Surrogate-model predictions

Crystal	Method	Remark	Interface separation energy [J/m²]
I41/amd BaCu2O2(100) on Cm AlGa3N4(010) [wurtzite (11-20)]	ML-r2SCAN+rVV10	-	1.83
PtGe(001)/ZrGe$_{2}$(010)	ML-r2SCAN+rVV10	-	2.45
Rh$_{2}$P(110)/ZnIn$_{2}$Se$_{4}$(001)	ML-r2SCAN+rVV10	this method failed a lab check: work of separation	1.5
I4/mmm RbAgO(110) on P4/nbm BaAl2Te4(100)	ML-r2SCAN+rVV10	-	0.24
P21/m Ta2Se3(10-1) on P2/c ScTaO4(010)	ML-r2SCAN+rVV10	this method failed a lab check: work of separation	0.31
LaCuOSe(100)/PbS(100)	ML-r2SCAN+rVV10	-	0.66
YCo$_{5}$(10-10)/Sr(0001)	ML-r2SCAN+rVV10	-	2.59
VN(100)/RhTe(10-10)	ML-r2SCAN+rVV10	-	0.77